Estimated by a model fitted to DFT

Cmc2₁ K₂S₃(010) with a Pmc2₁ AlGaN₂(100) [wurtzite (11-20)] overlayer
functional: ML-r²SCAN+rVV10
ideal work of separation (W_sep): 0.91 J/m^2

P4/nmm LiOH(001) with a Pnma Co₂Si(100) overlayer
functional: ML-r²SCAN+rVV10
remark: this method failed a lab check: work of separation
ideal work of separation (W_sep): 0.9 J/m^2

Pmmn Cu₃Sn(001) with a P6/mmm YbSi₂(11-21) overlayer
functional: ML-r²SCAN+rVV10
ideal work of separation (W_sep): 1.78 J/m^2

P63/mmc BaNiO3(10-10) on P63/mmc MoTe2(0001)
functional: ML-r²SCAN+rVV10
ideal work of separation (W_sep): 0.31 J/m^2

R-3c Al₂O₃(0001) with a Fddd TiGe₂(111) overlayer
functional: ML-r²SCAN+rVV10
remark: this method failed a lab check: work of separation
ideal work of separation (W_sep): 0.68 J/m^2

I4/mcm CoSn₂(110) with a Pm-3m CoGa(111) overlayer
functional: ML-r²SCAN+rVV10
ideal work of separation (W_sep): 2.77 J/m^2

Fm-3m K₂PdCl₆(110) with a Fd-3m Ge(110) overlayer
functional: ML-r²SCAN+rVV10
ideal work of separation (W_sep): 1.19 J/m^2

I4₁/a HfGeO₄(001) with a Fm-3m Ca(111) overlayer
functional: ML-r²SCAN+rVV10
remark: this method failed a lab check: work of separation
ideal work of separation (W_sep): 2.66 J/m^2